# Learned estimates of DFT results for possibly hypothetical materials

| Formula | Symmetry | Case | Theory | Remark | Result |
|---|---|---|---|---|---|
| Y3ScIr4 | P4/mmm | Ir and Sc on each other's sites, charge: 0 | ML-DFT-r2SCAN | - | site-exchange energy for two neighboring atoms 2.85 eV |
| Sr3LaScS6 | R-3c | - | ML-DFT-HSE06 | - | electronic contribution to the dielectric constant 5.18 |
| AuAsTe | P21/c | - | ML-vdW-DF3-opt2 | - | estimated band gap Eg 0.00 eV |
| SrSnxTi1−xO3 (x = 0.25)/PbHfxSn1−xO3 (x = 0.5) on a (001) Sr0.5Pb0.5Zr0.75Ge0.25O3 substrate | - | - | an ML model of a dielectric-dependent hybrid + spin-orbit coupling | this method failed a lab check | conduction-band offset (PbHf0.5Sn0.5O3 minus SrSn0.25Ti0.75O3) 0.38 eV |
| Ti2SrMnO6 | C2/m | - | ML-DFT-r2SCAN | - | E_f -3.08 eV/atom |
| Eu on 4H-SiC(000-1) | - | - | ML-DFT-r2SCAN | - | specific interfacial energy 1.04 J/m2 |
| amorphous Si75Ta25 oxynitride with 33% N | - | - | ML-DFT-HSE06 | a learned potential made the glass | estimated band gap including tail states 3.32 eV |
| AgBiO | P1 | - | ML-DFT-r2SCAN | without LO-TO splitting | highest optical phonon frequency at Γ 498 cm-1 |